Estimated by a model fitted to DFT

## Pnnm NiSb2(101) on I4/mmm Ba2ZrO4(001)
surrogate r2SCAN+rVV10 results
remark: this method failed a lab check: work of separation
interfacial work of separation: 0.5 J m-2

## film of hexagonal MgB2(10-11) on CsCl-type TiRe(111)
surrogate r2SCAN+rVV10 results
interfacial work of separation: 3.9 J m-2

## film of tetragonal NbP(001) on CsCl-type VTc(100)
surrogate r2SCAN+rVV10 results
interfacial work of separation: 4.6 J m-2

## film of hexagonal LaGa2(10-11) on tetragonal AlInAs2(112) [zincblende (110)]
surrogate r2SCAN+rVV10 results
remark: this method failed a lab check: work of separation
interfacial work of separation: 1.4 J m-2

## film of rhombohedral Ba3Nb2O8(0001) on hexagonal perovskite Ba5Ta4O15(0001)
surrogate r2SCAN+rVV10 results
interfacial work of separation: 1.6 J m-2

## film of tetragonal MoO2(101) on tetragonal CuAl2(110)
surrogate r2SCAN+rVV10 results
interfacial work of separation: 2.5 J m-2

## film of orthorhombic V3B4(001) on cubic MgAu(100)
surrogate r2SCAN+rVV10 results
interfacial work of separation: 3.1 J m-2

## film of tetragonal PdS(110) on cubic CdTe(110)
surrogate r2SCAN+rVV10 results
interfacial work of separation: 0.6 J m-2

## film of hexagonal ZnO(10-10) on NaCl-type TmN(100)
surrogate r2SCAN+rVV10 results
interfacial work of separation: 1.6 J m-2

## film of cubic LaTe(100) on P-Ti3AlC(100)
surrogate r2SCAN+rVV10 results
interfacial work of separation: 1.5 J m-2

## film of cubic LaPt2(111) on orthorhombic LaGaO3(110)
surrogate r2SCAN+rVV10 results
remark: this method failed a lab check: work of separation
interfacial work of separation: 2.5 J m-2

## film of orthorhombic Ni2Si(001) on trigonal HfS2(0001)
surrogate r2SCAN+rVV10 results
remark: this method failed a lab check: work of separation
interfacial work of separation: 0.9 J m-2